Machine-learning estimates, not calculations

estimated r²SCAN+rVV10 predicts that F-43m BN(100) on P4/nmm LaSF(101) has a separation work of 1.73 J m-2. estimated r²SCAN+rVV10 gives CaGeN2 (001) covered by Er (10-10) (remark: this method failed a lab check: work of separation) a separation work of 3.2 J m-2. estimated r²SCAN+rVV10 gives LiPb (11-20) covered by body-centered cubic W (110) a separation work of 2.31 J m-2. estimated r²SCAN+rVV10 predicts that Pnma Rb2ZnCl4(001) on Cmmm CdUO4(010) has a separation work of 0.32 J m-2. estimated r²SCAN+rVV10 gives P63/mmc Ti3SiC2(0001) on C2/m Ni3Sn4(20-1) a separation work of 3.63 J m-2. estimated r²SCAN+rVV10 gives KNdS2 (0001) covered by TaB (010) (remark: this method failed a lab check: work of separation) a separation work of 0.66 J m-2. estimated r²SCAN+rVV10 gives BaS (100) covered by RbCaF3 (110) a separation work of 0.49 J m-2. estimated r²SCAN+rVV10 gives Cmcm Zr3AlN(001) on Fd-3m Ge(100) (remark: this method failed a lab check: work of separation) a separation work of 2.31 J m-2. estimated r²SCAN+rVV10 gives LiCl (100) covered by Mo3B2 (201) (remark: this method failed a lab check: work of separation) a separation work of 0.58 J m-2. estimated r²SCAN+rVV10 predicts that RhSi (110) covered by LaSn3 (110) has a separation work of 2.18 J m-2. estimated r²SCAN+rVV10 predicts that BeTe (110) covered by NiGe (101) (remark: this method failed a lab check: work of separation) has a separation work of 1.02 J m-2. estimated r²SCAN+rVV10 predicts that Ca(001) on ZrSi(210) (FeB structure) (remark: this method has passed no lab check, and failed one on pairs that react) has an ideal work of separation (W_sep) of 1.69 J m-2. estimated r²SCAN+rVV10 predicts that Rb2S3 (110) covered by Au2O3 (100) has a separation work of 1.15 J m-2. estimated r²SCAN+rVV10 gives PrHg (110) covered by MnPd (110) a separation work of 2.39 J m-2. estimated r²SCAN+rVV10 predicts that Pnma Nb2C(201) on P63/mmc Dy(0001) has a separation work of 3.51 J m-2. estimated r²SCAN+rVV10 predicts that hexagonal MoS2 (0001) covered by WTe2 (001) (remark: this method failed a lab check: work of separation) has a separation work of 0.28 J m-2. estimated r²SCAN+rVV10 predicts that NbPd3 (112) covered by HoHg (110) has a separation work of 3.04 J m-2. estimated r²SCAN+rVV10 gives Be (0001)/monazite-structured LaPO4 (010) (remark: this method failed a lab check: a work of adhesion's change between two substrates) an ideal work of separation (W_sep) of 0.51 J m-2. estimated r²SCAN+rVV10 predicts that Fe (110)/zircon-structured YPO4 (100) (remark: this method failed a lab check: a work of adhesion's change between two substrates) has an ideal work of separation (W_sep) of 1 J m-2. estimated r²SCAN+rVV10 gives NaBr (100) covered by FeSe2 (101) a separation work of 0.45 J m-2. estimated r²SCAN+rVV10 predicts that Sr3P2O8 (01-12) covered by Cs2ZrCl6 (110) has a separation work of 0.37 J m-2. estimated r²SCAN+rVV10 gives SrZrN2 (10-14) covered by BaNiF6 (10-10) a separation work of 2.6 J m-2. estimated r²SCAN+rVV10 gives Hf (0001) covered by MnSb (10-10) a separation work of 2.88 J m-2. estimated r²SCAN+rVV10 gives NbFeSb (110) covered by CuAu3 (110) (remark: this method failed a lab check: work of separation) a separation work of 2.84 J m-2.